formula & symmetry & case & functional & energy of formation [eV] \\
\hline
SrLa$_2$ZrAs$_2$O$_9$ & C2 & neutral O monovacancy, at the O-rich extreme & ML-r2SCAN meta-GGA & 4.11 \\
ScGeSe$_3$ & R-3 & neutral Se monovacancy, at the Se-rich extreme & ML-r2SCAN+rVV10 & 2.24 \\